We used a machine-learned model to estimate what the named method would give for every value below; these are not calculations or measurements. Some random noise has been added.

When the Au_i defect next to Ga on the Zn sublattice in zinc-blende ZnTe is treated with estimated HSE06, the defect-pair binding energy (all species neutral, positive for attraction) is 1.14 eV.
Within estimated r2SCAN+rVV10, the relaxed work of separation for Pt3Sn(111) deposited over Cl at an areal density of 13.5 nm^-2 on fluorite-type CaF2(111) (remark: this method failed a lab check: a work of adhesion's change between two substrates) comes to 0.28 J/m².
The neutral complex binding energy that estimated HSE06 assigns to the O_i defect with substitutional Na on the Ga site as its nearest neighbour in wurtzite GaN is 1.4 eV.
According to estimated r2SCAN, the segregation energy per atom (most stable interface position minus a position inside the semiconductor) for a substitutional P atom at the amorphous In0.8Nb0.2O1.7/Si(001) interface (remark: an idealized interface; a learned potential made the glass) equals -0.9 eV.
We consider substitutional Te on the Si site at the ScB2 (relaxed from COD 1510831)/Si(001) interface (remark: an idealized interface), for which the estimated r2SCAN segregation energy per atom (most stable interface position minus a position inside the semiconductor) is about -2.1 eV.
For the Cu_i defect in the interfacial region of NiSi (MnP type)/SiGe(110) (remark: an idealized interface), the interfacial segregation energy (energy at the preferred interface site, taking the semiconductor interior as zero) at the estimated r2SCAN level of theory is about -2.0 eV.
Modelling SnO(001) (litharge structure) coated with Cu(001), with C at a dose of 8.7e14 cm^-2 at the boundary (remark: not checked against measurements) with estimated r2SCAN, one finds that the relaxed work of separation is 0.1 J/m2.
In the case of Al(001) on MoSi2(001) (molybdenum disilicide structure) with 5.4 atoms/nm² of S trapped beneath the film (remark: this method has passed no lab check, and failed one on pairs that react), the relaxed work of separation (cost per unit area of detaching the film, with the impurity on the more favourable face) from estimated r2SCAN+rVV10 is about 0.9 J/m2.
For reference, the estimated r2SCAN bulk-to-interface segregation energy for an interstitial Nb atom at the interface between Nb3Ge and Si(111) (remark: an idealized interface) is -2.73 eV.
This section concerns one B atom in an interstitial position located at the Si(001)/Nb3Ge (A15) boundary (remark: an idealized interface), whose segregation energy (final minus initial energy as the dopant leaves the semiconductor interior for the best interface site) in estimated r2SCAN is -3.8 eV.
Estimated HSE06 binding energy (cost of moving the two defects far apart, all species neutral) for the nearest-neighbour pair of Si on the N sublattice and Bi at a site normally held by N in wurtzite GaN: 1.70 eV.
In estimated HSE06, the incremental binding energy (separate cluster and interstitial minus the combined complex, all neutral) associated with one Nb atom in an interstitial position trapped by a complex of one vacancy and four Zn on adjoining lattice sites in Ge is 2.7 eV.
The predicted segregation energy (energy change on moving the dopant from inside the semiconductor to its most stable interface site) for N substituting for Si at the interface of SiGe(001) with an overlayer of V3Si (A15) (remark: an idealized interface), using estimated r2SCAN, is about -3.7 eV.
The estimated r2SCAN number for the interface segregation energy (referenced to the dopant inside the semiconductor, negative if the best interface site attracts it) of Fe at an interstitial site at the interface of SiGe(110) with an overlayer of Al (remark: an idealized interface) is about -2.6 eV.
For Au(001) on rutile-type IrO2(101) with Cr at 4.1 atoms per nm² between them (remark: not checked against measurements), we find the estimated r2SCAN work of adhesion (energy per area to part the interface into relaxed surfaces, leaving the impurity where the energy is lower) to be 1.6 J/m2.
